Calculated results with some random noise added

BeO (#186), migration of the Ni interstitial, wurtzite, neutral charge state / approximate HSE06 hybrid DFT / E_mig within the (0 0 1) plane: 0.42 eV
Al2O3 (#167), migration of the Ag interstitial, corundum, 2+ charge state, unpaired electrons: 1 / approximate HSE06 hybrid DFT / migration barrier for 3D percolation: 2.26 eV
GaN (#186), migration of the Ta interstitial, wurtzite, 2+ charge state, unpaired electrons: 1 / approximate r2SCAN meta-GGA / E_mig within the (0 0 1) plane: 1.23 eV
HfZrO4 (Pc), Na migration by the interstitial mechanism, ordered ferroelectric, charge +1 / approximate HSE06 hybrid DFT / migration barrier E_m in the [1 0 0] direction: 2.03 eV
Nb (#229), Mg–vacancy pair moving on the Nb sublattice, bcc / approximate r2SCAN meta-GGA / migration barrier for 3D percolation: 0.41 eV
Al (Fm-3m), H migration by the interstitial mechanism, fcc / approximate r2SCAN meta-GGA / migration barrier for 3D percolation: 0.09 eV
Mo (#229), W–vacancy pair moving on the Mo sublattice, bcc / approximate r2SCAN meta-GGA / migration barrier for 3D percolation: 2.72 eV
LiTaO3 (#161), F–vacancy pair moving on the O sublattice, rhombohedral, 3+ charge state / approximate HSE06 hybrid DFT (remark: The guest and the vacancy have formal charges of one sign, so they may repel, and be kept together only by the definition) / migration barrier for 3D percolation: 1.01 eV
SiC (P63mc), N migration by the interstitial mechanism, 4H, charge -1 / approximate r2SCAN meta-GGA / E_mig within the (0 0 1) plane: 2.36 eV
La2O3 (#164), N–vacancy pair moving on the O sublattice, hexagonal, 1- charge state / approximate HSE06 hybrid DFT (remark: At the highest saddle the closed shell isn't the lowest electronic state) / E_mig within the (0 0 1) plane: 1.72 eV
Ru (#194), In–vacancy pair moving on the Ru sublattice, hcp / approximate r2SCAN meta-GGA / migration barrier for 3D percolation: 2.6 eV
HfO2 (#14), migration of the Ta interstitial, monoclinic, 5+ charge state / approximate HSE06 hybrid DFT / migration barrier E_m in the [1 0 1] direction: 2.71 eV
ZnTe (#216), migration of the K interstitial, zinc-blende, 1+ charge state / approximate r2SCAN meta-GGA (remark: The lowest form's or the saddle's largest moves, in the smaller cell and then in HSE06, add up to over 0.8 Å, so HSE06's value is less sure) / migration barrier for 3D percolation: 1.3 eV
Ge (#227), C–vacancy pair moving on the Ge sublattice, diamond-cubic, neutral charge state / approximate r2SCAN meta-GGA (remark: The final single points moved r2SCAN's barrier by -0.16 eV, so it depends on the k-points, or on which electronic state a run finds; At the lowest form or the saddle a carrier is only weakly bound, and spreads over much of the supercell) / migration barrier for 3D percolation: 2.36 eV
Ga2O3 (#12), S–vacancy pair moving on the O sublattice, β-phase, neutral charge state / approximate HSE06 hybrid DFT / migration barrier E_m in the [0 1 0] direction: 3.55 eV
LaAlO3 (R-3c), N migration by the interstitial mechanism, rhombohedral, charge -1 / approximate HSE06 hybrid DFT / migration barrier for 3D percolation: 1.75 eV